Estimated by a model fitted to DFT

* A-type La2O3, complex formed by a W atom occupying a La lattice site and the H interstitial: ML-predicted DFT-HSE06 (remark: shallow levels aren't counted) (2+/+) double donor level above the valence band 3 eV
* diamond cubic Si (Fd-3m, no. 227), complex formed by a Mg substitutional and a Te substitutional: ML-predicted DFT-HSE06 binding energy of the complex (positive = bound) for E_F at the VBM 1.38 eV